compound; symmetry; method; predicted band gap Eg [eV]
Al9As7Te3; Cm; ML-DFT-HSE06; 1.53
Mg4Cd3Hg2F18; P-31m; ML-DFT-HSE06; 4.81
La2Au2Ge3O10; Cmce; ML-DFT-HSE06; 2.50
Sr2Bi2O2Se3; C2/m; ML-DFT-HSE06; 1.74
C14H15As3; Cc; ML-DFT-HSE06; 3.82
Sr16ZrGe15O48; Fm-3m; ML-GW (G0W0 from r2SCAN); 3.10
BeHgSi2P4; I-4; an ML model of an optimally tuned hybrid with spin-orbit coupling; 1.97
CaY2Se2S2; P2/m; ML-G0W0 with spin-orbit coupling; 3.02
In2RuO5; P213; ML-DFT-HSE06; 1.70
Hf4NbMoS12; R-3; ML-DFT-HSE06; 0.60
C12H10BrN3O2Mg; P-1; ML-DFT-HSE06; 3.63
K2CrF5·H2O; Pnma; ML-DFT-HSE06; 5.86